Estimated by a model fitted to DFT

{"compound": "film of rhombohedral LiPb(11-20) on cubic TaIr3(110)", "method": "ML-r²SCAN+rVV10", "work of separation [J/m²]": 3.17}
{"compound": "film of cubic BAs(100) on cubic RbCl(100)", "method": "ML-r²SCAN+rVV10", "work of separation [J/m²]": 0.44}
{"compound": "film of fcc Ni(111) on tetragonal SrNb4O6(001)", "method": "ML-r²SCAN+rVV10", "work of separation [J/m²]": 1.75}
{"compound": "film of orthorhombic antiperovskite Sr3SiO(100) on antiperovskite K3AuO(110)", "method": "ML-r²SCAN+rVV10", "work of separation [J/m²]": 1.32}
{"compound": "Pm-3m CuAu3(100) on I4/m Ti5Te4(110)", "method": "ML-r²SCAN+rVV10", "work of separation [J/m²]": 1.4}
{"compound": "film of hexagonal Ta2AlC(0001) on cubic CdF2(110)", "method": "ML-r²SCAN+rVV10", "remark": "this method failed a lab check: work of separation", "work of separation [J/m²]": 2.42}
{"compound": "film of hexagonal NbAu2(10-10) on tetragonal Zr3GeO8(101)", "method": "ML-r²SCAN+rVV10", "remark": "this method failed a lab check: work of separation", "work of separation [J/m²]": 2.98}
{"compound": "film of body-centered tetragonal In(110) on kesterite Cu2ZnSnS4(100)", "method": "ML-r²SCAN+rVV10", "remark": "this method failed a lab check: work of separation", "work of separation [J/m²]": 1.18}